Surrogate-model predictions

NdAlO$_3$(10-14) (R-3c) on top of Y$_2$O$_3$(110) (Ia-3) by ML-estimated r2SCAN+rVV10 → work per unit area to separate the interface into two free surfaces 1.84 J m⁻²